Estimates from a network trained on simulations for known or invented materials (not simulated directly).

compound & symmetry & functional & remark & result \\
\hline
Fe3CuV2(AsO4)6 & P1 & ML-r2SCAN+U & - & energy of formation -1.64 eV/atom \\
Fm-3m PbF2(110) on Cmcm YGe3(010) & - & ML-r2SCAN+rVV10 & this method failed a lab check & work of separation 2.18 J/m² \\